F5 Na2 Tl1 (Cmcm) by ML-r2SCAN => bulk modulus B0 41.9 GPa
Sb3 Te6 Y1 (R3m) by ML-r2SCAN+rVV10 => enthalpy of formation -0.49 eV/atom
1L ZrS3 on an Ag(111) electrode by ML-r2SCAN+rVV10 => unrelaxed W_sep 0.69 J m-2
La1 O9 Sb3 (C2/c) by ML-HSE06 => optical dielectric constant 3.68
interface of YScO3 with K0.5Ag0.5Nb0.75Sb0.25O3 (substrate: KTaO3(001)) by an ML model of a dielectric-dependent hybrid with spin–orbit coupling (remark: this method failed a lab check) => valence band offset of YScO3 with respect to K0.5Ag0.5Nb0.75Sb0.25O3 -0.19 eV
amorphous Mg71Y21Sr8 oxynitride with 24% N by ML-r2SCAN with HSE06's shift (remark: a learned potential made the glass; this method failed a lab check) => predicted Tauc gap energy ET 3.12 eV
Rb5InSe4 (Pmn21), (010) surface by ML-r2SCAN+rVV10 => ionization potential 3.20 eV
interface of In0.4375Ga0.5625As with In0.75Al0.1875Ga0.0625P (substrate: GaSb(001)) by ML-HSE06 with spin–orbit coupling (remark: this method failed a lab check) => conduction band offset of In0.75Al0.1875Ga0.0625P with respect to In0.4375Ga0.5625As 0.59 eV
β-Ga2O3(010) with an YS overlayer by ML-r2SCAN => interfacial energy γ -1.55 J m-2
Ca3 Mg2 Se5 (I-4m2), Yb_{Ca} defect by ML-r2SCAN+rVV10 with HSE06 band edges (remark: further charges may be stable) => transition level ε(+1/0) measured from the VBM 0.82 eV
interface of CdSe0.875Te0.125 with In0.8125Ga0.1875As (substrate: GaAs0.25Sb0.75(110)) by ML-HSE06 with spin–orbit coupling (remark: this method failed a lab check) => valence band offset of CdSe0.875Te0.125 with respect to In0.8125Ga0.1875As -0.53 eV
In1 Li1 Mg1 S3 (P-6) by ML-G0W0 with spin-orbit coupling => predicted bandgap 3.68 eV
AlTi(BO3)2 (R-3), (01-15) surface, from the bulk band edges by ML-HSE06 => ionization potential 6.24 eV
Ba4La4Al2Co2Pd (R3m) by ML-r2SCAN+rVV10 => enthalpy of formation -0.16 eV/atom
AlFe deposited on Al2O3 by ML-r2SCAN (remark: a learned potential made the glass) => rigid work of separation 1.60 J m-2
Hf3Nb3V3MoPd7 (Pm) by ML-r2SCAN => Drude plasma energy ħΩ_p 2.47 eV
B15Fe32Ni36Zr17 glass by ML-r2SCAN (remark: a learned potential made the glass) => mass density 7.64 g/cm3
N14 Sc7 Sr1 Zr6 (R-3) by ML-r2SCAN => bulk modulus B0 219 GPa
Ho2 S3 (Pnma), (111) facet by ML-r2SCAN => E_surf 0.77 J m-2
C2/c Al2Ge2O7(11-1) on F-43m GaAs(110) by ML-r2SCAN+rVV10 (remark: this method failed a lab check) => interfacial work of separation 0.61 J m-2
Na1 Se1 (P21/c), (10-1) facet by ML-r2SCAN+rVV10 => E_surf 0.36 J m-2
Re(0001) on BaO-ended BaSnO3(001) (cubic perovskite structure) by ML-r2SCAN+rVV10 (remark: this method failed a lab check) => interfacial work of separation 0.83 J m-2
InP(110) with an In overlayer by ML-r2SCAN => interfacial energy γ 0.37 J m-2
Mg3Zn2Pb (P4/mmm) by ML-r2SCAN => resistivity ρ at 300 K 9.8 μΩ cm